formula, functional, remark, work of separation [J/m²]
BL CaCl2(H2O)2, ML-r2SCAN+rVV10, this method failed a lab check, 0.410
BL ZnAs2O4, ML-r2SCAN+rVV10, this method failed a lab check, 0.353
BL ZnBi2O4, ML-r2SCAN+rVV10, this method failed a lab check, 0.448
BL In2TlSe3, ML-r2SCAN+rVV10, this method failed a lab check, 0.348
bilayer ThNI, ML-r2SCAN+rVV10, this method failed a lab check, 0.277
BL Zr5Ga2S4, ML-r2SCAN+rVV10, this method failed a lab check, 0.416
bilayer Zr5P2Te4, ML-r2SCAN+rVV10, this method failed a lab check, 0.381
BL Nb3IrI8, ML-r2SCAN+rVV10, this method failed a lab check, 0.250
BL InNbTe3, ML-r2SCAN+rVV10, this method failed a lab check, 0.323
bilayer MnPS4, ML-r2SCAN+rVV10, this method failed a lab check, 0.256
BL CdAlGaS4, ML-r2SCAN+rVV10, this method failed a lab check, 0.278
bilayer AlGeS3, ML-r2SCAN+rVV10, this method failed a lab check, 0.250
BL CuC2S2O6F6, ML-r2SCAN+rVV10, this method failed a lab check, 0.162
bilayer WCu2Se4, ML-r2SCAN+rVV10, this method failed a lab check, 0.311
BL NbDySe5, ML-r2SCAN+rVV10, this method failed a lab check, 0.365
BL ThSe2Br2, ML-r2SCAN+rVV10, this method failed a lab check, 0.217